Estimates for ideal, clean interfaces

tetragonal FePd(001) on a tetragonal BiOCl(001) substrate / surrogate r2SCAN+rVV10 (remark: this method failed a lab check: work of separation) / work of separation 1.08 J/m²
I4/mmm WSi2(001) on P63/mmc MoS2(0001) / surrogate r2SCAN+rVV10 (remark: this method failed a lab check: work of separation) / work of separation 0.55 J/m²
orthorhombic NiGe(001) on an oP₁₀-CrB₄(001) substrate / surrogate r2SCAN+rVV10 / work of separation 3.14 J/m²
cubic LiBr(100) on a cubic CdSe(100) substrate / surrogate r2SCAN+rVV10 / work of separation 0.25 J/m²